Provenance: each value below was estimated by a machine-learned model emulating the named method, and none was calculated or measured. Some random noise has been added.

The ML-DFT (r2SCAN) prediction for the relaxed separation work (lower of the values for leaving the impurity on the film or on the substrate) of the Ru(0001)-on-B-terminated VB₂(0001) interface carrying a sheet density of 1.3e15 Zr atoms per cm² (remark: not checked against measurements) is 4.5 J m-2.
For the Cu₃Au(111)/tetragonal zirconia-type ZrO₂(101) interface after the addition of Cl impurities at 8.8e14 cm⁻² (remark: this method failed a lab check: a work of adhesion's change between two substrates), the relaxed work of adhesion expected from ML-r2SCAN+rVV10 is 0.4 J m-2.
For an interface holding 3.8 C atoms per square nanometre between Au(111) and SrO(001) (remark: this method failed a lab check: a work of adhesion's change between two substrates), ML-r2SCAN+rVV10 gives the relaxed work of separation as about 1.6 J m-2.
If ML-DFT (r2SCAN) is used for Tl(0001) bonded to W₂C(111) with Cl at an areal density of 12.2 nm^-2 in between (remark: not checked against measurements), the resulting film-substrate work of separation (including relaxation, with the impurity remaining on the surface where it is more stable) is about 1.0 J m-2.
